Calculated results with some random noise added

Q: What does approximate HSE06 give for the (Ti_Hf + Si_Hf) complex in o-HfO₂ [Pca2₁, orthorhombic]?
A: The transition level above valence band (-2/-3) is 5.45 eV.